MgZrN2 (space group I4_1/amd, tetragonal) | ML-DFT (r2SCAN) (remark: without LO-TO splitting) | highest phonon wavenumber at q = 0 (without LO–TO splitting): 576 cm^-1
NaSb(PO4)2 (space group R-3, rhombohedral) | ML-DFT (r2SCAN) | high-frequency dielectric constant: 2.75
Nb3Te(101) surface (space group P4/nmm, tetragonal) | ML-DFT (r2SCAN) | surface energy γ: 1.36 J m⁻²
melt-quenched amorphous In0.7Al0.22Sn0.08Ox | ML-r2SCAN+rVV10 (remark: a learned potential made the glass) | Young's modulus of elasticity: 115 GPa